Estimates for ideal, clean interfaces

According to surrogate r2SCAN+rVV10, I41md NbAs(001) on Pna21 MgSiN2(010) (remark: this method failed a lab check: work of separation) has an interfacial work of separation of 2.7 J m⁻². At the surrogate r2SCAN+rVV10 level, a Pm-3m YAg(110)/P63/m Nb3Se4(10-10) junction shows an interfacial work of separation of 1.96 J m⁻². According to surrogate r2SCAN+rVV10, Pnma CaSnO3(010) on P4/nmm CaHI(001) has an interfacial work of separation of 0.36 J m⁻². According to surrogate r2SCAN+rVV10, a P6/mmm NbAu2(10-10)/Fd-3m TiW(110) [bcc (110)] junction has an interfacial work of separation of 4.61 J m⁻². According to surrogate r2SCAN+rVV10, P21 Te2O5(001) on P42/mnm ZnF2(101) has an interfacial work of separation of 0.96 J m⁻². At the surrogate r2SCAN+rVV10 level, Zr(0001) on Ca-terminated orthorhombic perovskite-type CaTiO3(010) (remark: this method failed a lab check: a work of adhesion's change between two substrates) shows an interfacial work of separation of 1.7 J m⁻². According to surrogate r2SCAN+rVV10, a Pm-3m Ti3InN(100)/R-3m Sr2NI(0001) junction (remark: this method failed a lab check: work of separation) has an interfacial work of separation of 0.31 J m⁻². At the surrogate r2SCAN+rVV10 level, P63/mmc Tc(0001) on P6/mmm TaB2(10-11) shows an interfacial work of separation of 4.1 J m⁻². At the surrogate r2SCAN+rVV10 level, Im-3m Ta(110) on Fm-3m Pd(111) shows an interfacial work of separation of 5.5 J m⁻². At the surrogate r2SCAN+rVV10 level, Cmc21 K2Se3(010) on Pnma Ba3GeO(010) shows an interfacial work of separation of 1.26 J m⁻². At the surrogate r2SCAN+rVV10 level, a P4/mmm MnPt(001)/Pnma SrRuO3(010) junction shows an interfacial work of separation of 4.89 J m⁻². According to surrogate r2SCAN+rVV10, a Cmcm Gd3NbO7(100)/Fm-3m BaF2(110) junction has an interfacial work of separation of 1.49 J m⁻². According to surrogate r2SCAN+rVV10, an Im-3m W(110)/Pnna GeAsSe(001) junction (remark: this method failed a lab check: work of separation) has an interfacial work of separation of 1.77 J m⁻². According to surrogate r2SCAN+rVV10, a P4/mcc NbTe4(100)/P21/m MoTe2(001) junction has an interfacial work of separation of 0.33 J m⁻². According to surrogate r2SCAN+rVV10, a Pm-3m HoHg(100)/Fm-3m Pt(110) junction has an interfacial work of separation of 5.45 J m⁻². At the surrogate r2SCAN+rVV10 level, Ce(001) on ζ-Fe2N-type Mo2C(101) (remark: this method has passed no lab check, and failed one on pairs that react) shows an interfacial work of separation of 3.97 J m⁻².